These calculated values have been blurred a little, so none is exact

formula & system & theory & remark & ε(-2/-4) above the valence band maximum [eV] \\
\hline
corundum (Al2O3) & interstitial O beside a Ga_Al substitution & approximate HSE06 & some electrons of Ga_Al–O_i(-4) may be the host's own; Ga_Al–O_i(-4) may not be converged & 7.71 \\